A fitted model's guesses for materials that may not exist (not calculations)

Calculations on non-crystalline Al0.78Si0.13Sr0.09O1.52 with ML-r²SCAN (remark: a learned potential made the glass) yield a static dielectric constant ε_0 of 8.

Calculations on tetragonal Al3Ga2Po10Rb5 (I-42d) with ML-HSE06 yield a predicted bandgap energy of 1.6 eV.

With ML-r2SCAN+rVV10, we obtain for Ba(110) deposited on MoC(10−10) (remark: this method failed a lab check) a work of interfacial separation per unit area of 2.4 J/m^2.

With ML-r2SCAN with HSE06 band edges, we obtain for the As_Sr defect in rhombohedral AgNSr2 (R-3m) (in the growth limit that most favours this defect) (remark: further charges may be stable) a formation energy ΔE_f with the Fermi level at the center of the bandgap of 2.0 eV.